Output of a DFT surrogate for real and hypothetical materials (not first-principles results)

crystal  theory  remark  ΔE_form [eV/atom]
amorphous 91.8SiO2·5.2HfO2·3.1Y2O3  ML-r2SCAN+rVV10  a learned potential made the glass  -3.04
amorphous 65SiO2·35TiO2  ML-r2SCAN+rVV10  a learned potential made the glass  -3.05
amorphous Si85Ca9B6 oxynitride with 35% N  ML-r2SCAN+rVV10  a learned potential made the glass  -2.23
amorphous 83.3ZrO2-11.1Ga2O3-5.6SrO (mol%)  ML-r2SCAN+rVV10  a learned potential made the glass  -3.37
amorphous 64.6SnO2-31.2ZnO-4.2Ga2O3 (mol%)  ML-r2SCAN+rVV10  a learned potential made the glass  -1.73
amorphous Si48As20Al21S11  ML-r2SCAN+rVV10  a learned potential made the glass  -0.28
a-Si13Sb52Te15Se20  ML-r2SCAN+rVV10  a learned potential made the glass  -0.01
amorphous 23.1Ta2O5-35.4TiO2-28.6SiO2-12.9Nb2O5 (mol%)  ML-r2SCAN+rVV10  a learned potential made the glass  -3.03
a-C78H22 (density 2.206 g/cm³)  ML-r2SCAN+rVV10  a learned potential made the glass  0.37
a-Ge10Sb26Se64  ML-r2SCAN+rVV10  a learned potential made the glass  -0.18
amorphous 66.7Y2O3·33.3SiO2  ML-r2SCAN+rVV10  a learned potential made the glass  -3.69
amorphous Ge54Sn33Se13 oxide  ML-r2SCAN+rVV10  a learned potential made the glass  -1.64
a-Si–Zr–Ca–Al–O–N (28.3 at.% Si, 7.5 at.% Zr, 4.4 at.% Ca, 4 at.% Al, 3.3 at.% O and 52.4 at.% N)  ML-r2SCAN+rVV10  a learned potential made the glass  -1.37
a-Ge18As15Se67  ML-r2SCAN+rVV10  a learned potential made the glass  -0.12
a-Sr22Zr14Si53P11  ML-r2SCAN  a learned potential made the glass  -0.41
Co48Ti18Zr13Si21 amorphous alloy  ML-r2SCAN  a learned potential made the glass  -0.35
amorphous Si57B43 oxynitride with 11% N  ML-r2SCAN+rVV10  a learned potential made the glass  -2.55
a-Ag33Se40O27  ML-r2SCAN+rVV10  a learned potential made the glass  -0.25
amorphous In65Ga22Se13 oxide  ML-r2SCAN+rVV10  a learned potential made the glass  -1.82
amorphous 94.2SiO2·3.7Al2O3·2.1La2O3  ML-r2SCAN+rVV10  a learned potential made the glass  -3.02
a-Ag36Si14Se50  ML-r2SCAN+rVV10  a learned potential made the glass  -0.22
amorphous Ta94Te6 oxide  ML-r2SCAN+rVV10  a learned potential made the glass  -2.92
a-Si38C33N4H25 (density 2.142 g/cm³)  ML-r2SCAN+rVV10  a learned potential made the glass  0.02
amorphous Ge21Si8Te71  ML-r2SCAN+rVV10  a learned potential made the glass  0.06